| crystal | space group | case | theory | remark | result |
|---|---|---|---|---|---|
| amorphous Ta0.9Zr0.1O2.45 on Ge | - | - | ML-r²SCAN with hybrid band edges | a learned potential made the glass; this method failed a lab check | band offset CBM(insulator) − CBM(semiconductor) 1.64 eV |
| barium silver nitride Ba₂AgN | R-3m | - | ML-r²SCAN+rVV10 | - | electron effective mass 0.277 m₀ |
| amorphous As40La34S26 | - | - | ML-r²SCAN with HSE06's shift | a learned potential made the glass; this method failed a lab check | predicted Tauc gap 1.86 eV |
| Lu₂PoS₂(001) | Immm | - | ML-r²SCAN+rVV10 | - | VBM depth below vacuum 5.90 eV |
| a-Si₁₆.₈Ti₁₄.₈Al₂O₆₆.₃ | - | - | an ML model of a learned potential | - | volumetric mass density 2.87 g/cm^3 |
| Mg3B2N4 | P2/c | (010) surface, from the bulk band edges | ML-r2SCAN | - | VBM depth below vacuum 4.75 eV |
| amorphous C94B6 at 2.472 g/cm³ | - | - | ML-r²SCAN+rVV10 | a learned potential made the glass | elastic modulus 349 GPa |
| ScSi/diamond(111) | - | - | ML-r²SCAN with HSE06 band edges | this method failed a lab check | φBn 4.07 eV |